# Estimates from a network trained on simulations for materials that may not exist (not calculations)

ML-r2SCAN run on Co4Fe12Ir8Pb3Ti9 (P-421m, no. 113) finished: bulk modulus B = 177 GPa